triclinic Hf3Yb6Te15AsSe2 (P-1, #2) by ML-r2SCAN meta-GGA (remark: without LO-TO splitting) → top zone-centre optical mode 200 cm⁻¹